| crystal | method | remark | hole barrier [eV] |
|---|---|---|---|
| NbCo2Ga on GaSb(110) | ML-r2SCAN with HSE06 band edges | this method failed a lab check | 0.30 |
| ScIr on N-terminated diamond(111) | ML-r2SCAN with HSE06 band edges | this method failed a lab check | 3.88 |
| NbO on α-Ga2O3(11-20) | ML-r2SCAN with HSE06 band edges | this method failed a lab check | 4.20 |
| Ge (111)/YIr₂ interface | ML-r2SCAN with HSE06 band edges | this method failed a lab check | 0.18 |